Surrogate-model predictions

formula; symmetry; system; method; remark; result
β-Ga2O3; -; Mn at a Ga site next to a Li atom at an interstitial site; surrogate HSE06; shallow levels aren't counted; ε(+1/0) − E_V 2.28 eV
zinc-blende GaSb; F-43m; Ca on Ga's site next to Si on Sb's site; ML-predicted HSE06; -; neutral-state association energy 0.08 eV
SiO2; P3221; diffusing Ag interstitials [+2], α-quartz; ML-estimated r2SCAN; -; migration barrier 0.18 eV
β-Si3N4; -; complex of carbon in place of one silicon atom and lithium in place of one silicon atom; ML-predicted HSE06; shallow levels aren't counted; thermodynamic -1/-2 level above the valence band 2.17 eV
2H-MoS2; -; complex of Al at a Mo site and a Se_S substitution; ML-estimated HSE06; shallow levels aren't counted; CBM-referenced depth of ε(-1/-2) 0.88 eV
alpha-Al2O3; R-3c; 1NN complex of substitutional As on the Al site with a single C atom replacing O; ML-estimated HSE06; shallow levels aren't counted; transition level above valence band (+1/0) 3.53 eV
monoclinic ZrO2; P2_1/c, #14; vanadium interstitial migration, net charge +5; ML-predicted HSE06; -; migration barrier 1.94 eV
rhombohedral LaAlO3; R-3c; Re_Al-S_O pair; ML-HSE06; shallow levels aren't counted; transition level above valence band (0/-1) 4.57 eV